Estimates for ideal, clean interfaces

compound & theory & remark & interfacial work of separation [J m-2] \\
\hline
film of Ta(110) on ε-TaN-type TaN(112̄0) & ML-estimated r²SCAN+rVV10 & this method has passed no lab check, and failed one on pairs that react & 4.21 \\
Pm-3m HfRu(110) on C2/m Sr2Ru3O10(10-1) & ML-estimated r²SCAN+rVV10 & - & 4.76 \\
film of Zr₃Te(100) (I4̄) on AgCuS(010) (Cmcm) & ML-estimated r²SCAN+rVV10 & this method failed a lab check: work of separation & 2.44 \\
film of Ti(101̄0) (P6₃/mmc) on LuPO₄(100) (I4₁/amd) & ML-estimated r²SCAN+rVV10 & this method failed a lab check: work of separation & 1.49 \\
Ce(001) on LaAlO3(10−10) (rhombohedral perovskite structure) & ML-estimated r²SCAN+rVV10 & this method failed a lab check: a work of adhesion's change between two substrates & 1.55 \\
Pm-3m LaPb3(111) on I4/mmm ZrH2(101) & ML-estimated r²SCAN+rVV10 & - & 1.39 \\
Pm-3m TbMg(100) on P-31c Ti6O(0001) & ML-estimated r²SCAN+rVV10 & - & 2.97 \\
P63/mmc Ta2AlC(0001) on I41/amd Sn(101) & ML-estimated r²SCAN+rVV10 & - & 3.38 \\
Fd-3m HfMo2(110) on Fd-3m LuIr2(100) & ML-estimated r²SCAN+rVV10 & - & 4.84 \\
film of Au(100) (Fm3̄m) on Ti₄O₅(001) (I4/m) & ML-estimated r²SCAN+rVV10 & - & 2.09 \\
film of Cu(001) on N-terminated Ti₃AlN(111) & ML-estimated r²SCAN+rVV10 & this method has passed no lab check, and failed one on pairs that react & 2.84 \\
film of SrNbO₃(010) (Pnma) on Pb(111) (Fm3̄m) & ML-estimated r²SCAN+rVV10 & - & 0.99 \\
film of Mg(0001) on HfSi(111) & ML-estimated r²SCAN+rVV10 & this method has passed no lab check, and failed one on pairs that react & 1.86 \\
Fm-3m LaH2(110) on R-3c LaCuO3(01-12) & ML-estimated r²SCAN+rVV10 & - & 4.7 \\
film of Cu₂GeTe₃(101) (Imm2) on VTc(111) (Pm3̄m) & ML-estimated r²SCAN+rVV10 & - & 3.36 \\
P63/mmc Zn(0001) on Cmcm InBr(010) & ML-estimated r²SCAN+rVV10 & this method failed a lab check: work of separation & 0.51 \\